* Ta2Mo3Rh (P63/mmc), (20-21) surface: ML-DFT (r2SCAN) surface energy γ 2.93 J/m²
* Eu2Y3Hf4Bi3 (P-1): ML-DFT (r2SCAN) predicted E_g 0.00 eV
* Mg15BAsS15 (R3m): ML-hybrid DFT (HSE06) electronic part of the relative permittivity (ε_el) 4.09
* CuAgGa2O4 (P-6m2), (11-20) surface: ML-DFT (r2SCAN) surface energy γ 1.12 J/m²
* Rh2Ga3 (R-3c), (10-14) surface: ML-DFT (r2SCAN) work function Φ 4.44 eV
* Ce4Mo3S (Cmmm): ML-r2SCAN+rVV10 bulk elastic modulus 84 GPa
* BaSiO3(001)/ZnO(10-10) interface: ML-r2SCAN+rVV10 with HSE06 band edges hole barrier from BaSiO3 into ZnO -0.99 eV
* R-3m Sr2NBr(0001) on I-42d CuInS2(101): ML-r2SCAN+rVV10 with HSE06 band edges hole barrier from Sr2NBr into CuInS2 -0.17 eV
* TiSi(210)/InGaN2(010) [wurtzite (10-10)]: ML-r2SCAN+rVV10 with HSE06 band edges (remark: this method failed a lab check) n-SBH -0.12 eV
* (104) TiIn surface (P4/mmm): ML-DFT (r2SCAN) surface energy γ 1.34 J/m²
* metavariscite AlPO4·2H2O: ML-DFT (r2SCAN) m_h* 7.3 mₑ
* Ag2CdGeSe4 (I-42m), Al on Ge's site: ML-r2SCAN+rVV10 with HSE06 band edges (remark: further charges may be stable) acceptor level (-/0) above E_v 0.05 eV
* a-As36Ge15Si17Te32: ML-r2SCAN+D3 (remark: a learned potential made the glass) predicted bandgap energy with band tails omitted 1.21 eV
* interface of Si1−xGex (x = 0.90625) with Si1−xGex (x = 0.28125), strained to Si0.71875Ge0.28125 (001): ML-HSE06 + SOC (remark: this method failed a lab check) hole barrier from Si0.09375Ge0.90625 into Si0.71875Ge0.28125 0.65 eV
* MgCu3 (I4/mmm): ML-r2SCAN, quasi-harmonic to first order r²SCAN orientation-averaged coefficient of linear thermal expansion at 300 K 17.8 10⁻⁶/K
* (111) SrBr2 surface (Fm-3m): ML-DFT (r2SCAN) ionization energy 7.21 eV
* Sc4SnS2 (Cmcm): ML-DFT (r2SCAN) room-temperature resistivity 79 μΩ-cm
* β-MgC2O4·2H2O (Fddd): ML-r2SCAN+rVV10 predicted E_g 4.18 eV
* a-Al2O3–Cu3Au interface: ML-DFT (r2SCAN) (remark: a learned potential made the glass) work of adhesion W_ad for rigid separation 0.94 J/m²
* Pr2ScGaO6 (P-1): ML-DFT (r2SCAN) electronic part of the relative permittivity (ε_el) 4.53
* amorphous Al38Sc31As24Y7 oxide: ML-DFT (r2SCAN) (remark: a learned potential made the glass) formation energy -3.04 eV atom⁻¹
* amorphous La2O3-doped BaO (19.8 mol% La2O3): ML-r2SCAN+rVV10 (remark: a learned potential made the glass) formation energy -3.09 eV atom⁻¹
* Ti(0001) on TiSi2(010) (C54 structure): ML-r2SCAN+rVV10 (remark: this method failed a lab check) separation work 4.33 J/m²
* Ni4MoAsS (P1): ML-DFT (r2SCAN) enthalpy of formation -0.26 eV atom⁻¹